## CdSe0.0625S0.9375/GaSb0.8125As0.1875 heterojunction, (110) orientation, at the in-plane lattice constant of Si
ML-HSE06+SOC results
remark: this method failed a lab check
conduction band step from CdS0.9375Se0.0625 to GaAs0.1875Sb0.8125: 0.40 eV

## Si0.8125Ge0.1875/Si0.375Ge0.625 on Si(001)
ML-HSE06+SOC results
remark: this method failed a lab check
conduction band step from Si0.8125Ge0.1875 to Si0.375Ge0.625: 0.17 eV

## InP/Al0.4375In0.5625As heterojunction, (110) orientation, at the in-plane lattice constant of In0.8125Ga0.1875As0.3125P0.6875
ML-HSE06+SOC results
remark: this method failed a lab check
conduction band step from InP to In0.5625Al0.4375As: 0.16 eV

## Cd0.5Zn0.5Se/In0.125Al0.875As0.5625Sb0.4375 heterojunction, (001) orientation, at the in-plane lattice constant of InP
ML-HSE06+SOC results
remark: this method failed a lab check
conduction band step from Zn0.5Cd0.5Se to In0.125Al0.875As0.5625Sb0.4375: 0.82 eV

## Ge/AlP on GaAs(110)
ML-HSE06+SOC results
remark: this method failed a lab check
conduction band step from Ge to AlP: -0.27 eV

## AlSb/In0.1875Al0.75Ga0.0625As0.6875Sb0.3125 heterojunction, (001) orientation, at the in-plane lattice constant of InSb
ML-HSE06+SOC results
remark: this method failed a lab check
conduction band step from AlSb to In0.1875Al0.75Ga0.0625As0.6875Sb0.3125: -0.56 eV

## Ga0.125Al0.875As/AlP heterojunction, (110) orientation, at the in-plane lattice constant of GaAs
ML-HSE06+SOC results
remark: this method failed a lab check
conduction band step from Al0.875Ga0.125As to AlP: -0.37 eV

## In0.875Ga0.125As/AlSb on InP(110)
ML-HSE06+SOC results
remark: this method failed a lab check
conduction band step from In0.875Ga0.125As to AlSb: 0.83 eV

## AlAs0.625Sb0.375/In0.25Al0.375Ga0.375As on InP(001)
ML-HSE06+SOC results
remark: this method failed a lab check
conduction band step from AlAs0.625Sb0.375 to In0.25Al0.375Ga0.375As: -0.36 eV

## Al0.75In0.25P/Al0.25Ga0.75As0.4375Sb0.5625 heterojunction, (001) orientation, at the in-plane lattice constant of In0.25Al0.75As
ML-HSE06+SOC results
remark: this method failed a lab check
conduction band step from In0.25Al0.75P to Al0.25Ga0.75As0.4375Sb0.5625: 0.44 eV

## InP/Ga0.6875In0.3125As heterojunction, (110) orientation, at the in-plane lattice constant of InP
ML-HSE06+SOC results
remark: this method failed a lab check
conduction band step from InP to In0.3125Ga0.6875As: -0.35 eV

## Sn0.0625Si0.9375/Ge0.8125Si0.1875 heterojunction, (110) orientation, at the in-plane lattice constant of InP
ML-HSE06+SOC results
remark: this method failed a lab check
conduction band step from Si0.9375Sn0.0625 to Si0.1875Ge0.8125: 0.10 eV